Machine-learning estimates, not calculations

monoclinic HfO2 in P21/c, Nb on Hf's site next to interstitial vanadium (V, which isn't a vacancy) / ML-predicted HSE / pairing energy ((Nb(Hf)-vanadium(i))[−3] from Nb(Hf)[−1] + vanadium(i)[−2], positive = bound) 0.29 eV
4H-SiC in P63mc, Ga on C's site next to Ti on Si's site / ML-predicted HSE (remark: shallow levels aren't counted) / ε(0/−1) − E_v 1.4 eV